None of the values below was calculated or measured; each is a machine-learned estimate of what the named method would yield. Some random noise has been added.

Applied to Co(0001) in contact with Ga2O3(100) (β-gallia type) across an interface containing 0.60 ML of N (remark: this method failed a lab check: a work of adhesion's change between two substrates), ML-estimated r2SCAN+rVV10 gives the work of separation (relaxed, with the impurity staying on whichever surface gives the lower energy) as 0.5 J/m².
If ML-estimated r2SCAN+rVV10 is used for Ru(0001) deposited over 6.2 atoms/nm² of S on TiSi2(010) (C54 type) (remark: this method has passed no lab check, and failed one on pairs that react), the resulting relaxed work of adhesion is about 2.4 J/m².
With ML-estimated r2SCAN+rVV10, the relaxed adhesion energy (work per area to split the interface, minimized over which surface keeps the impurity) for the interface between Rh(111) and monazite-type LaPO4(010) containing 3.5 C atoms per square nanometre (remark: this method failed a lab check: a work of adhesion's change between two substrates) is 0.8 J/m².
The entry for the interface between NiAl(110) and FeB-type TiB(101) containing F impurities at 1.3e15 cm⁻² (remark: not checked against measurements) records the ML-estimated DFT-r2SCAN relaxed separation work as 0.04 J/m².
Turning to rhombohedral perovskite-type LaAlO3(10-14) covered first with 7.4e14 H atoms per square centimetre and then with Ru(0001) (remark: this method failed a lab check: a work of adhesion's change between two substrates), the ML-estimated r2SCAN+rVV10 relaxed separation energy per unit area amounts to 1.19 J/m².
